Learned estimates of DFT results for possibly hypothetical materials (not calculations):

As₀.₅₃Te₀.₃₅Se₀.₁₂ glass; ML-r2SCAN+rVV10 (remark: a learned potential made the glass); tensile modulus: 19.7 GPa
Ga₀.₅₈Se₀.₂₅S₀.₁₇ glass; ML-r2SCAN+rVV10 (remark: a learned potential made the glass); tensile modulus: 60 GPa
ZrHfAlYOxNy glass (Zr:Hf:Al:Y = 28:26:24:22, O:N = 87:13); ML-r2SCAN+rVV10 (remark: a learned potential made the glass); tensile modulus: 138 GPa
a-Si₀.₈Ti₀.₁₃Na₀.₀₇Ox; ML-r2SCAN+rVV10 (remark: a learned potential made the glass); tensile modulus: 61 GPa
Zr₀.₇₇Sr₀.₂₃O₁.₇₇ glass; ML-r2SCAN+rVV10 (remark: a learned potential made the glass); tensile modulus: 111 GPa
Al₀.₇₃Ta₀.₁₄Zr₀.₀₇Sc₀.₀₆O₁.₆₇₅ glass; ML-r2SCAN+rVV10 (remark: a learned potential made the glass); tensile modulus: 146 GPa
amorphous Ti42Hf33Zr19Si6 oxide; ML-r2SCAN+rVV10 (remark: a learned potential made the glass); tensile modulus: 130 GPa
LaHfOxNy glass (La:Hf = 59:41, O:N = 77:23); ML-r2SCAN+rVV10 (remark: a learned potential made the glass); tensile modulus: 96 GPa